NiAu4Ta5 (#123) by ML-r²SCAN => current spin polarization 2 %
Ac6TeS3O2F6 (#5) by ML-r²SCAN => k²_max (thickness-shear mode) 3 %
BaAsO2Cl (Cmcm), (010) surface by ML-r²SCAN => estimated surface electronic gap 3.8 eV
Fe5AsO10 (#167), at 300 K by ML-r²SCAN => heat-capacity-weighted anharmonic linewidth (% of frequency) 1.8
PuLi2Cl6 (#162) by ML-r2SCAN+rVV10 => m_h* (ab plane) 5 m_e
Al3Ag (#166) by ML-r²SCAN => interband part of Im ε(ω) at a photon energy of 1.25 eV 43
Rh2Ca8Ba (#12) by ML-r²SCAN => interband part of Im ε(ω) at a photon energy of 2 eV 8
Ca2InGa7 (P-4m2) by ML-r²SCAN => interband part of Im ε(ω) at a photon energy of 1.5 eV 25
Ce (001) deposited on Si2N2O (110) by ML-r2SCAN+rVV10 (remark: this method failed a lab check) => θ_c 47 °
BiRh2Ca2 (#127) by ML-r²SCAN => bulk modulus of elasticity 72 GPa
Ti2TlZnCr2O9 (P-421m) by ML-r2SCAN+U and HSE06 => wavenumber of the most intense infrared band 371 cm⁻¹
InNi15Rh4 (#123) by ML-r²SCAN => interband part of Im ε(ω) at a photon energy of 0.75 eV 61